Rough figures, taken from calculations and perturbed at random

At the approximate DFT-HSE06 level, Ba_{Hf}–W_{Hf} in monoclinic hafnia (remark: the host may rearrange around Ba_Hf–W_Hf(+2); the host may rearrange around Ba_Hf–W_Hf(+3)) shows a transition level above valence band (+3/+2) of 0.75 eV.